# Machine-learning estimates for real and hypothetical materials

With ML-r²SCAN+U shifted to the HSE06 gap, we obtain for Ca4Mn3O7(BO3) (space group P6422) a refractive index at 589 nm (along c) of 2.05. With ML-r²SCAN+rVV10 shifted to the HSE06 gap, we obtain for Cs2CdBr2I2 (space group I4/mmm) a refractive index at 589 nm (along c) of 1.96. With ML-r²SCAN+rVV10 shifted to the HSE06 gap, we obtain for CaLaCuTeS2 (space group Cmcm) a refractive index at 589 nm (along c) of 2.82. Calculations on MnSr2P2 (space group Ibam) with ML-r²SCAN+rVV10 shifted to the HSE06 gap yield a refractive index at 589 nm (along c) of 3.56. With ML-r²SCAN+rVV10 shifted to the HSE06 gap, we obtain for C4H6ZnO5 (space group Pmn21) a refractive index at 589 nm (along c) of 1.56. Calculations on Ca3SbAs (space group Pmmn) with ML-r²SCAN+rVV10 shifted to the HSE06 gap yield a refractive index at 589 nm (along c) of 3.71. With ML-r²SCAN shifted to the HSE06 gap, we obtain for AgYSrTe2S (space group Cmcm) a refractive index at 589 nm (along c) of 3.08. Calculations on SrB2S4 (space group I422) with ML-r²SCAN shifted to the HSE06 gap yield a refractive index at 589 nm (along c) of 2.24. With ML-r²SCAN shifted to the HSE06 gap, we obtain for TiZr2GeO8 (space group I-42m) a refractive index at 589 nm (along c) of 2.14. Calculations on tin(II) bromide (space group Pnma) with ML-r²SCAN+rVV10 shifted to the HSE06 gap yield a refractive index at 589 nm (along c) of 2.48. Calculations on Be2Rb2CN14 (space group Imma) with ML-r²SCAN shifted to the HSE06 gap yield a refractive index at 589 nm (along c) of 1.73. With ML-r²SCAN shifted to the HSE06 gap, we obtain for CsV3O6(SeO3)2 (space group P63) a refractive index at 589 nm (along c) of 1.97.